Machine-learning estimates for possibly hypothetical materials (not calculations)

Al2SeS2 (P3m1); ML-r2SCAN meta-GGA; electronic permittivity by r2SCAN: 5.7
Nb6MgAl (Pm-3), (312) surface; ML-r2SCAN meta-GGA; surface energy: 2.1 J/m²
YPt₃(100) deposited on Sc₂Te₃(001); ML-r²SCAN+rVV10 with HSE06 band edges (remark: this method failed a lab check); electron barrier: 0.3 eV
RhTe on Si(001); ML-r²SCAN with HSE06 band edges (remark: this method failed a lab check); electron barrier: 0.6 eV